This document contains no calculations or measurements, only machine-learned estimates of what each named method would give. Some random noise has been added.

The relaxed separation work (lower of the values for leaving the impurity on the film or on the substrate) that ML-r2SCAN assigns to the TiN(001)/anti-CdI2-type Ta2C(01-11) interface after the addition of 5.7e14 C atoms per square centimetre (remark: not checked against measurements) is 1.2 J/m².
Using ML-r2SCAN, we find that the segregation energy (final minus initial energy as the dopant leaves the semiconductor interior for the best interface site) for Te on a host lattice site at the boundary between SiGe(110) and a film of V (bcc) (remark: an idealized interface) is -1.8 eV.
In the ML-HSE06 description of substitutional Ga and a single Ta interstitial side by side in Ge (Fd-3m) (remark: all defects neutral), the defect-defect binding energy is 1.5 eV.
For reference, the ML-r2SCAN dopant segregation energy (positive if the dopant prefers the semiconductor interior to every interface site) for substitutional Sn at the interface that Si(001) forms with NbAu2 (remark: an idealized interface) is -0.51 eV.
The interface segregation energy (referenced to the dopant inside the semiconductor, negative if the best interface site attracts it) for Sn on a host lattice site placed at the VRh3 (relaxed from COD 1523066)-on-Si(111) interface (remark: an idealized interface), according to ML-r2SCAN, is -0.35 eV.
